Machine-learning estimates, not calculations

Within surrogate r2SCAN+rVV10, cubic MgAl$_{2}$O$_{4}$(100) with a L10 MnPt(001) overlayer (remark: this method failed a lab check: work of separation) is found to have an ideal work of separation (W$_{sep}$) of 2.43 J/m2.
Pnma NaMgF3(001) on Im-3 IrSb3(110) was studied in surrogate r2SCAN+rVV10, where its ideal work of separation (W$_{sep}$) equals 0.4 J/m2.
Fd-3m YIr2(110) on Fm-3m Cu(110) was studied in surrogate r2SCAN+rVV10, where its ideal work of separation (W$_{sep}$) equals 3.67 J/m2.
cubic GeTe(100) with a cubic ScAl$_{3}$(110) overlayer was studied in surrogate r2SCAN+rVV10 (remark: this method failed a lab check: work of separation), where its ideal work of separation (W$_{sep}$) equals 1.58 J/m2.
cubic La(100) with a TiSi$_{2}$(111) (Fddd) overlayer was studied in surrogate r2SCAN+rVV10, where its ideal work of separation (W$_{sep}$) equals 2.75 J/m2.
a CuPd(110) coating on ZnTiO$_{3}$(0001) was studied in surrogate r2SCAN+rVV10 (remark: this method failed a lab check: a work of adhesion's change between two substrates), where its separation work equals 1.23 J/m2.
chalcopyrite CaGeN$_{2}$(110) with a CsCl-type ThTe(110) overlayer was studied in surrogate r2SCAN+rVV10 (remark: this method failed a lab check: work of separation), where its ideal work of separation (W$_{sep}$) equals 2.05 J/m2.
I4/m Hf5Te4(100) on I4/mmm VNi3(001) was studied in surrogate r2SCAN+rVV10, where its ideal work of separation (W$_{sep}$) equals 2.05 J/m2.
L12 ScRh$_{3}$(110) with an orthorhombic YSi(010) overlayer was studied in surrogate r2SCAN+rVV10, where its ideal work of separation (W$_{sep}$) equals 4.16 J/m2.
Within surrogate r2SCAN+rVV10, tetragonal Si$_{3}$Ge(112) [diamond structure (110)] with a rhombohedral LaAlO$_{3}$(10$\bar{1}$4) overlayer is found to have an ideal work of separation (W$_{sep}$) of 2.09 J/m2.
rhombohedral PdCoO$_{2}$(0001) with a tetragonal VNi$_{3}$(001) overlayer was studied in surrogate r2SCAN+rVV10, where its ideal work of separation (W$_{sep}$) equals 6.11 J/m2.
cubic ScPt$_{3}$(110) with a CrB-type NiB(010) overlayer was studied in surrogate r2SCAN+rVV10, where its ideal work of separation (W$_{sep}$) equals 4.04 J/m2.
proustite Ag$_{3}$AsS$_{3}$(11$\bar{2}$0) with a cubic TiN(100) overlayer was studied in surrogate r2SCAN+rVV10 (remark: this method failed a lab check: work of separation), where its ideal work of separation (W$_{sep}$) equals 0.89 J/m2.
Within surrogate r2SCAN+rVV10, trigonal MgCl$_{2}$(0001) with a hexagonal ZrNi$_{3}$(0001) overlayer (remark: this method failed a lab check: work of separation) is found to have an ideal work of separation (W$_{sep}$) of 0.36 J/m2.
P6/mmm NbAu2(11-20) on R-3m RbDyO2(10-11) was studied in surrogate r2SCAN+rVV10 (remark: this method failed a lab check: work of separation), where its ideal work of separation (W$_{sep}$) equals 1.21 J/m2.
I41/amd Mo2N(101) on P-3m1 PtSe2(0001) was studied in surrogate r2SCAN+rVV10, where its ideal work of separation (W$_{sep}$) equals 2.3 J/m2.